Properties predicted by machine learning for real and hypothetical materials (not first-principles results).

[ML-r²SCAN] monoclinic lanthanum scandium oxide (LaScO3) (No. 14): predicted band gap = 4.62 eV
[ML-r²SCAN] tetragonal CaAl24Co31Sb6P3(001) surface (No. 99): surface energy per unit area = 0.41 J/m²
[ML-r²SCAN] tetragonal Mg5Au4In intermetallic (No. 123): K_0 = 76 GPa
[ML-r²SCAN] orthorhombic InVTeO5(TeO3) (No. 36), at 300 kelvin: isotope-pure lattice thermal conductivity (LTC) = 1.84 W/(m K)
[ML-r²SCAN] Zr7B8N3 (R-3m), neutral N vacancy, N-rich: E_f = 3.66 eV
[ML-r²SCAN] orthorhombic LiYGaB3H16 (No. 20): high-frequency dielectric constant = 2.53
[ML-r2SCAN with HSE06 band edges] rhombohedral magnesium titanium oxide (MgTiO3) (No. 161), Li atom occupying a Mg lattice site, in the growth environment that most promotes this defect (remark: further charges may be stable): E_form (E_F at midgap) = 0.41 eV
[ML-RPBE] orthorhombic Sr3Si2As4Pd6(131) surface (No. 65): adsorption energy of atomic hydrogen at the GGA-RPBE level = -0.08 eV
[ML-r²SCAN] rhombohedral NaSrPoBr(21-31) surface (No. 148): surface energy per unit area = 0.28 J/m²
[ML-r²SCAN] MgGe2 (R-3m): plasma energy ħω_p = 3.88 eV
[ML-r2SCAN+rVV10] BL VNBr (remark: this method failed a lab check): work of separation = 0.273 J/m²
[ML-r²SCAN] orthorhombic CaTi4SnGe2O12 (No. 59): E_form = -2.70 eV per atom